Machine-learning estimates, not calculations

According to surrogate r²SCAN+rVV10, Gd2Sn2O7 (110) deposited on tetragonal HfO2 (100) has a work of separation of 1.78 J/m².
At the surrogate r²SCAN+rVV10 level, SrMg (100) deposited on BaMgF4 (010) (remark: this method failed a lab check: work of separation) shows a work of separation of 0.62 J/m².
According to surrogate r²SCAN+rVV10, Nb3B2 (100) deposited on NbAs2 (001) has a work of separation of 3.83 J/m².
At the surrogate r²SCAN+rVV10 level, TiSi2 (021) (Cmcm) deposited on Zn (0001) shows a work of separation of 1.55 J/m².